Estimates for ideal, clean interfaces

With ML-predicted r²SCAN+rVV10, we obtain for Nb₅Se₄ (110) (I4/m) grown on TaB (010) (Cmcm) an interface separation energy of 3.06 J/m2.

With ML-predicted r²SCAN+rVV10, we obtain for Nb₃Te (100) (Pm3̄n) grown on Cu (110) (Fm3̄m) an interface separation energy of 3.58 J/m2.

With ML-predicted r²SCAN+rVV10, we obtain for VB₂ (101̄2) (P6/mmm) grown on La₂O₂S (0001) (P3̄m1) (remark: this method failed a lab check: work of separation) an interface separation energy of 1.68 J/m2.

Calculations on Co₂Si (100) (Pnma) grown on ZrO₂ (100) (Pca2₁) with ML-predicted r²SCAN+rVV10 (remark: this method failed a lab check: work of separation) yield an interface separation energy of 2.14 J/m2.

Calculations on Mg (101̄0) (P6₃/mmc) grown on W (110) (Pm3̄n) with ML-predicted r²SCAN+rVV10 yield an interface separation energy of 2.86 J/m2.

Calculations on C2/m TaSb2(20-1) on Fm-3m RbF(100) with ML-predicted r²SCAN+rVV10 (remark: this method failed a lab check: work of separation) yield an interface separation energy of 0.23 J/m2.

Calculations on the Pt (111)–LaInO₃ (100) interface with ML-predicted r²SCAN+rVV10 (remark: this method failed a lab check: a work of adhesion's change between two substrates) yield a work of interfacial separation per unit area of 1.76 J/m2.

Calculations on SrNbO₃ (101) (Pnma) grown on ScS (100) (Fm3̄m) with ML-predicted r²SCAN+rVV10 yield an interface separation energy of 1.6 J/m2.